Machine-learning estimates for materials that may not exist:

| crystal | space group | case | theory | remark | result |
|---|---|---|---|---|---|
| HfSiS–monolayer WSSe (Se side down) interface | - | - | ML-r2SCAN+rVV10 with HSE06 band edges | this method failed a lab check | electron barrier 1.5 eV |
| ordered Zr₁.₅Ti₁.₅P₄Pt₂Au₂ | No. 71 | - | ML-DFT (r2SCAN) | - | formation energy -0.9 eV/atom |
| NiAs on AlN(0001) | - | - | ML-r2SCAN with HSE06 band edges | this method failed a lab check | electron barrier 2.2 eV |
| Dy2O3 | P-3m1 | interstitial Dy | ML-r2SCAN with HSE06 band edges | further charges may be stable; 4f levels left out | transition level above valence band (+1/0) 5.1 eV |
| SiO | No. 71 | at 300 K | ML-DFT (r2SCAN) | - | isotopically pure lattice thermal conductivity 21 W/(m K) |
| Si0.75Ge0.25/Si0.96875Sn0.03125 on Si0.03125Ge0.96875(110) | - | - | ML-HSE06 with spin–orbit coupling | this method failed a lab check | hole barrier from the first layer into the second 0.1 eV |
| P₄O₇ | No. 2 | - | ML-r2SCAN+U | without LO-TO splitting | highest zone-center phonon frequency 1221 cm-1 |
| Mo (110)–monolayer GeS interface | - | - | ML-r2SCAN+rVV10 with HSE06 band edges | this method failed a lab check | electron barrier 1.0 eV |